Calculated results with some random noise added

{"compound": "4H-SiC", "system": "C vacancy beside Ge on the Si site", "method": "approximate HSE06", "transition level for 0/-1 relative to the VBM [eV]": 2.75}
{"compound": "polar orthorhombic HfO2", "space_group": "Pca21", "system": "Al on Hf's site", "method": "approximate HSE06", "0/-1 level relative to the VBM [eV]": 1.75}
{"compound": "corundum (Al2O3)", "system": "complex of La at an Al site and substitutional Ti on the Al sublattice", "method": "approximate HSE06", "+1/0 ionization level above the VBM [eV]": 3.97}